# Learned estimates of DFT results for real and hypothetical materials

| formula | space group | theory | lowest plasmon [eV] |
|---|---|---|---|
| Ga4IrZn | I4/mcm | ML-r²SCAN | 15.3 |
| Hf6ZnGa | P4/mmm | ML-r²SCAN | 16.7 |
| O2PtSi2 | P4/mbm | ML-r²SCAN | 4.0 |
| K2Pd2Ge | I4/mmm | ML-r2SCAN+rVV10 | 6.2 |